ML-r2SCAN+rVV10 predicts that FeAl2S4(10-10) surface (space group #164) has an E_vac − E_VBM of 4.8 eV. ML-r2SCAN+rVV10 with HSE06 band edges gives an aluminum vacancy in ordered Ga0.5Al0.5Sb (space group #160) (remark: further charges may be stable) a (0/-) charge transition level above the VBM of 0.1 eV.